Estimated by a model fitted to DFT

Compound & System & Functional & Remark & Result \\
\hline
4H-SiC & interstitial O atom directly beside the Sc_Si substitutional defect & ML-HSE06 & - & E_B (neutral) 1.33 eV \\
monoclinic HfO2 & Sn atom occupying a Hf site beside substitutional Lu on the Hf sublattice & ML-estimated HSE06 & - & fixed-charge binding energy for Lu_Hf(0) + Sn_Hf(0) → Lu_Hf–Sn_Hf(0) 0.15 eV \\
α-Al2O3 & nearest-neighbor pair of zirconium in place of one aluminum atom and substitutional tin on the aluminum sublattice & ML-predicted HSE06 & shallow levels aren't counted & 0/-1 level, VBM-referenced 6.63 eV \\
bixbyite In2O3 & nearest-neighbor pair of a V_In vacancy and a Na atom occupying an In site & ML-estimated HSE06 & - & binding energy (positive if they attract) (Fermi level at the conduction band's bottom) -0.85 eV \\